Machine-learning estimates, not calculations

* Si, vanadium at an interstitial site next to Na at an interstitial site: surrogate HSE06 hybrid DFT complex binding energy (Naᵢ[+1] + vanadiumᵢ[0] + e⁻ → (Naᵢ–vanadiumᵢ)[0], positive = bound) 0.57 eV
* monoclinic HfO2 in P21/c, P on Hf's site next to Si on Hf's site: ML-HSE06 binding energy of the -2 complex 0.5 eV
* rutile GeO2 in P42/mnm, 1NN complex of Mg on the Ge sublattice with one As atom in place of a host Ge atom: surrogate HSE06 energy released by the reaction As_Ge(+1) + Mg_Ge(-1) → As_Ge–Mg_Ge(0) 0.78 eV
* 4H-SiC, nearest-neighbour configuration of Sc occupying one Si site and the Cl-on-C substitution: estimated HSE06 binding energy (attraction positive) for Cl_C(0) + Sc_Si(-1) → Cl_C–Sc_Si(-1) 1.08 eV
* ZrSiO4 in I41/amd, Hf-on-Si substitution next to the Nb_Si substitutional defect: estimated HSE06 binding energy (positive if they attract) (between neutral defects) 0.17 eV
* hexagonal La2O3 in P-3m1, Li at an interstitial site and a single La vacancy side by side: ML-estimated HSE06 binding energy of the pair in charge state 0 1.49 eV
* anatase TiO2, complex of a single Mg atom replacing Ti and Li at a site normally held by Ti at nearest-neighbour separation: estimated HSE06 energy gain upon Li_Ti(-3) + Mg_Ti(-2) → Li_Ti–Mg_Ti(-5) -0.58 eV
* rock-salt MgO, complex of Nb in place of one Mg atom and interstitial Na: ML-predicted HSE06 fixed-charge binding energy for Nb_Mg(0) + Na_i(+1) + e⁻ → Nb_Mg–Na_i(0) 0.58 eV